Output of a DFT surrogate for real and hypothetical materials:

When an YAg(110) (Pm3̄m) contact to YInO₃(112̄0) (P6₃cm) is calculated with ML-r²SCAN+rVV10 with HSE06 band edges (remark: this method failed a lab check), the electron barrier is 0.02 eV.

When a MoP(0001) (P6̄m2) contact to La₂SiO₅(101̄) (P2₁/c), coincidence cell 3 is calculated with ML-r²SCAN+rVV10 with HSE06 band edges (remark: this method failed a lab check), the electron barrier is 2.20 eV.

When a Nb₄O₅(100) (P4₂/nmc) contact to ZnS(100) (F4̄3m) is calculated with ML-r²SCAN+rVV10 with HSE06 band edges (remark: this method failed a lab check), the electron barrier is 1.50 eV.

When a ThTe(100) (Pm3̄m) contact to PbSe(100) (Fm3̄m) is calculated with ML-r²SCAN+rVV10 with HSE06 band edges (remark: this method failed a lab check), the electron barrier is -0.04 eV.

When P-62m TaN(10-10) on I222 Ag2BaSnS4(001) is calculated with ML-r²SCAN+rVV10 with HSE06 band edges (remark: this method failed a lab check), the electron barrier is 0.77 eV.

When a Nb₅Si₃(101) (I4/mcm) contact to AgYTe₂(001) (P4̄2₁m) is calculated with ML-r²SCAN+rVV10 with HSE06 band edges (remark: this method failed a lab check), the electron barrier is 0.42 eV.

When a BaNbO₃(110) (Pm3̄m) contact to Ga₂O₃(011̄2) (R3̄c) is calculated with ML-r²SCAN+rVV10 with HSE06 band edges (remark: this method failed a lab check), the electron barrier is 0.42 eV.

When Fd-3m LiZn(100) on P21/c Ag2SiS3(001) is calculated with ML-r²SCAN+rVV10 with HSE06 band edges (remark: this method failed a lab check), the electron barrier is 0.53 eV.